Read every value below as a machine-learned estimate of what the stated method would give, not as a calculation or measurement. Some random noise has been added.

Using surrogate HSE06, we find that the pairwise binding energy for an extra Ti atom between lattice sites with substitutional Bi on the Zr site as its nearest neighbour in monoclinic ZrO2 (remark: all defects neutral) is 2.0 eV.
For S at a site normally held by Te adjacent to F occupying one Te site in zinc-blende CdTe, the neutral complex binding energy expected from surrogate HSE06 is about 0.30 eV.
Density functional theory with surrogate HSE06 puts the binding energy (drop in energy from two distant neutral defects to one neutral pair) for a defect pair in 3C-SiC with Li at an interstitial site next to the V_C defect at 1.7 eV.
For the Co interstitial and Ag at a site normally held by Si in adjacent positions in the 4H-SiC lattice (remark: all defects neutral), the binding energy expected from surrogate HSE06 is about 3.3 eV.
